Output of a DFT surrogate for materials that may not exist (not simulated directly):

Formula; Symmetry; System; Method; Formation energy of a close antisite pair [eV]
ZrRu2; Fd-3m; Ru and Zr on each other's sites, charge: 0; ML-r2SCAN; 1.7
rhombohedral InMnRu2; R3, #146; In/Mn site exchange, charge: 0; ML-r2SCAN; 0.3
tetragonal ReSi2Mo5PtAu; P4mm, #99; Re/Mo site exchange, charge: 0; ML-r2SCAN; -0.2
hexagonal AlAuNb; P63/mmc, #194; Al/Au site exchange, charge: 0; ML-r2SCAN; 0.8